Machine-learning estimates, not calculations

[surrogate r2SCAN+rVV10] film of rhombohedral gallium germanium telluride (0001) on rhombohedral RbHoO2 (10-14): ideal work of separation (W_sep) = 0.31 J m-2
[surrogate r2SCAN+rVV10] film of rhombohedral Sb2TeSe2 (0001) on cubic cesium lead fluoride (100): ideal work of separation (W_sep) = 0.24 J m-2
[surrogate r2SCAN+rVV10] film of tetragonal Nb3Si (110) on trigonal ditantalum nitride (10-10): ideal work of separation (W_sep) = 4.75 J m-2
[surrogate r2SCAN+rVV10] Fm-3m NiSi2(110) on Pnma Sb2S3(101) (remark: this method failed a lab check: work of separation): ideal work of separation (W_sep) = 0.53 J m-2
[surrogate r2SCAN+rVV10] film of tetragonal InGaP2 (112) [zincblende (110)] on cubic thallium hexachloroplatinate (110): ideal work of separation (W_sep) = 0.38 J m-2
[surrogate r2SCAN+rVV10] film of orthorhombic nickel monoboride (111) on hexagonal palladium silicide (0001): ideal work of separation (W_sep) = 2.79 J m-2
[surrogate r2SCAN+rVV10] Os(0001) on HfO2(001) (tetragonal zirconia structure) (remark: this method failed a lab check: a work of adhesion's change between two substrates): separation work = 1.57 J m-2
[surrogate r2SCAN+rVV10] film of cubic aluminum (100) on orthorhombic tantalum(V) nitride (001) (remark: this method failed a lab check: work of separation): ideal work of separation (W_sep) = 1.6 J m-2
[surrogate r2SCAN+rVV10] film of cubic cobalt (100) on tetragonal yttrium disilicide (001): ideal work of separation (W_sep) = 3.84 J m-2
[surrogate r2SCAN+rVV10] film of orthorhombic Ta5B6 (010) on cubic HfRu (110): ideal work of separation (W_sep) = 5.43 J m-2
[surrogate r2SCAN+rVV10] film of cubic cobalt (110) on tetragonal zirconium silicate (100) (remark: this method failed a lab check: work of separation): ideal work of separation (W_sep) = 1 J m-2
[surrogate r2SCAN+rVV10] Fm-3m Al(100) on Fd-3m YIr2(100): ideal work of separation (W_sep) = 4.06 J m-2